Surrogate-model predictions

Formula	Space group	Case	Method	Remark	Result
zinc-blende GaAs	F-43m	Zn on Ga's site next to interstitial C	surrogate DFT-HSE06	shallow levels aren't counted	transition level above valence band (0/-1) 0.64 eV
rutile germania	P4₂/mnm	C replacing O paired with the H interstitial (C_O–Hᵢ)	ML-estimated DFT-HSE06	shallow levels aren't counted	transition level above valence band (+5/+3) 0.91 eV